Estimates for ideal, clean interfaces

crystal  functional  remark  work of separation W_sep [J m⁻²]
YMg(100) covered by ZrGe(110)  surrogate r²SCAN+rVV10  -  2.5
NiSb(0001) covered by V2GaC(0001)  surrogate r²SCAN+rVV10  -  4.1
P-6m2 WN(0001) on P63/mmc V2AlC(0001)  surrogate r²SCAN+rVV10  -  7.2
NiAl(110) covered by Ta3Al2C(110)  surrogate r²SCAN+rVV10  -  3.5
P63/mmc Ti3Al(0001) on Fm-3m Ir(110)  surrogate r²SCAN+rVV10  -  6.2
Sb(0001) in contact with Li2SiO3(100) (lithium metasilicate type)  surrogate r²SCAN+rVV10  this method failed a lab check: a work of adhesion's change between two substrates  0.2
Ba3P14(010) covered by HfC(100)  surrogate r²SCAN+rVV10  this method failed a lab check: work of separation  0.8
NiSi3P4(100) covered by Bi(01-12)  surrogate r²SCAN+rVV10  this method failed a lab check: work of separation  0.7